Estimates for ideal, clean interfaces

R-3m Bi(01-12) on P63/mmc BN(0001) / ML-predicted r2SCAN+rVV10 (remark: this method failed a lab check: work of separation) / W_sep 0.32 J/m2